Estimates from a network trained on simulations for possibly hypothetical materials (not first-principles results).

compound  theory  remark  p-SBH [eV]
Zr(0001) [P63/mmc]/Rb2Te(110) [Fm-3m] interface  ML-r2SCAN+rVV10 with HSE06 band edges  this method failed a lab check  2.5
Pd(100) [Fm-3m]/MgTe(11-20) [P63mc] interface  ML-r2SCAN+rVV10 with HSE06 band edges  this method failed a lab check  1.6
ZrTe2(0001) [P-3m1]/SrTiO3(100) [Pm-3m] interface  ML-r2SCAN+rVV10 with HSE06 band edges  this method failed a lab check  1.7
MoP(0001) [P-6m2]/ScTaO4(11-1) [P2/c] interface  ML-r2SCAN+rVV10 with HSE06 band edges  this method failed a lab check  4.3
MoO2(010) [P21/c]/AlSb(111)B [F-43m] interface, lattice match 2  ML-r2SCAN+rVV10 with HSE06 band edges  this method failed a lab check  0.3
Bi(01-12) [R-3m]/P(010) [Cmce] interface  ML-r2SCAN+rVV10 with HSE06 band edges  this method failed a lab check  0.2
P63/mmc Ru(10-10) on P-1 CaGe2O5(10-1)  ML-r2SCAN+rVV10 with HSE06 band edges  this method failed a lab check  3.3
I4/mmm Gd2BiO2(001) on P4/nmm WO3(001)  ML-r2SCAN+rVV10 with HSE06 band edges  this method failed a lab check; 4f levels left out  2.6
P63/mmc Zr(0001) on Pm-3m SrZrO3(110), fit 2  ML-r2SCAN+rVV10 with HSE06 band edges  this method failed a lab check  4.5
I4/mmm In(110) on Fd-3m C(111), fit 3  ML-r2SCAN+rVV10 with HSE06 band edges  this method failed a lab check  1.1
Ta2C(0001) [P-3m1]/La2Pd2O5(111) [P42/m] interface  ML-r2SCAN+rVV10 with HSE06 band edges  this method failed a lab check  1.9
ThIr5(0001) [P6/mmm]/Ba3P2O8(0001) [R-3m] interface  ML-r2SCAN+rVV10 with HSE06 band edges  this method failed a lab check  3.7
YSi2(11-20) [P6/mmm]/PbS(100) [Fm-3m] interface  ML-r2SCAN+rVV10 with HSE06 band edges  this method failed a lab check  0.7
ZrTe(11-20) [P-6m2]/CaSe(100) [Fm-3m] interface  ML-r2SCAN+rVV10 with HSE06 band edges  this method failed a lab check  2.2
Ag(100) [Fm-3m]/FeP2(010) [Pnnm] interface  ML-r2SCAN+rVV10 with HSE06 band edges  this method failed a lab check  1.2
Zr(10-10) [P63/mmc]/Cu2MgSiS4(010) [Pmn21] interface  ML-r2SCAN+rVV10 with HSE06 band edges  this method failed a lab check  1.6